Within ML-r2SCAN, Ba2 Ir1 O6 Ti1 (No. 12) is found to have a formation energy of -2.61 eV per atom.

Mn7ZrC2 (I422) was studied in ML-r2SCAN, where its formation energy equals -0.11 eV per atom.

Within ML-LDA, Be1 Ga2 Ge1 N4 (No. 121) is found to have a formation energy of -0.77 eV per atom.

Within ML-r2SCAN+U+rVV10, O2 Sc1 Sn1 (No. 166) is found to have a formation energy of -2.65 eV per atom.

S4 Sn1 Tl4 (No. 14) was studied in ML-r2SCAN+rVV10, where its formation energy equals -0.50 eV per atom.

Al4 C3 Mo1 (No. 2) was studied in ML-r2SCAN, where its formation energy equals -0.10 eV per atom.

Within ML-r2SCAN+U, RbCrW2O8 (P21) is found to have a formation energy of -2.29 eV per atom.

Li1 Nb1 Pt16 Si6 Zn8 (No. 225) was studied in ML-r2SCAN, where its formation energy equals -0.62 eV per atom.

Within ML-r2SCAN, Au2 U3 W2 (No. 12) is found to have a formation energy of -0.07 eV per atom.

Within ML-r2SCAN, Au1 Fr1 Tl2 (No. 63) is found to have a formation energy of -0.24 eV per atom.

Within ML-r2SCAN, SrCaAl2Si2O9 (Aea2) is found to have a formation energy of -3.30 eV per atom.

Hf4Fe2SbS (Pm) was studied in ML-r2SCAN, where its formation energy equals -0.56 eV per atom.

Within ML-r2SCAN+rVV10, DyFCl2 (P2) is found to have a formation energy of -3.31 eV per atom.

Ba6 Ni1 Ru3 Sb6 Y1 (No. 31) was studied in ML-r2SCAN+rVV10, where its formation energy equals -0.80 eV per atom.

Within ML-PBE0, Cs1 O2 Rb1 (No. 189) is found to have a formation energy of -1.00 eV per atom.

La4 Sb3 Se1 (No. 13) was studied in ML-r2SCAN+rVV10, where its formation energy equals -1.72 eV per atom.